# Values estimated by a neural network for materials that may not exist (not first-principles results)

ML-DFT-r2SCAN predicts that Hf2InAg5Pd7Au (space group #123) has a bulk resistivity × electron mean free path of 20.2 ×10⁻¹⁶ Ω m².
ML-DFT-r2SCAN gives Ca3Cu6Ga5 (space group #71) a bulk resistivity × electron mean free path of 14.9 ×10⁻¹⁶ Ω m².
ML-DFT-r2SCAN gives Y3Pd2Ba4 (space group C2/m) a bulk resistivity × electron mean free path of 43.2 ×10⁻¹⁶ Ω m².
ML-DFT-r2SCAN predicts that Zr3BAu2Al3 (space group #189) has a bulk resistivity × electron mean free path of 30.4 ×10⁻¹⁶ Ω m².